Surrogate-model predictions

1. tetragonal MoO2(100) on antifluorite Li2O(111): ML-r²SCAN+rVV10 (remark: this method failed a lab check: work of separation) work per unit area to separate the interface into two free surfaces 0.51 J/m²
2. cubic HfRu(110) on cubic HfO2(110): ML-r²SCAN+rVV10 (remark: this method failed a lab check: work of separation) work per unit area to separate the interface into two free surfaces 2.3 J/m²
3. ZnTiO3(10−14) covered by Ca(111): ML-r²SCAN+rVV10 (remark: this method failed a lab check: a work of adhesion's change between two substrates) reversible work per unit area to separate the interface into two free surfaces 1.87 J/m²
4. CsCl-type NdCd(100) on cubic InP(100): ML-r²SCAN+rVV10 (remark: this method failed a lab check: work of separation) work per unit area to separate the interface into two free surfaces 2.73 J/m²
5. α-Pa(110) on cation-ordered rock-salt Li3NbO4(110): ML-r²SCAN+rVV10 (remark: this method failed a lab check: work of separation) work per unit area to separate the interface into two free surfaces 2.28 J/m²
6. I41md NbAs(103) on Pnma SrCaGe(100): ML-r²SCAN+rVV10 (remark: this method failed a lab check: work of separation) work per unit area to separate the interface into two free surfaces 1.09 J/m²
7. Fm-3m Au(111) on I41/a CaMoO4(001): ML-r²SCAN+rVV10 (remark: this method failed a lab check: work of separation) work per unit area to separate the interface into two free surfaces 0.5 J/m²
8. cubic Si(100) on monoclinic BiO2(100): ML-r²SCAN+rVV10 work per unit area to separate the interface into two free surfaces 3.69 J/m²